amorphous Ti52Pb32Te16 oxide by ML-r²SCAN with HSE06's shift (remark: a learned potential made the glass; this method failed a lab check) => estimated optical band gap E_g from the Tauc plot 3.59 eV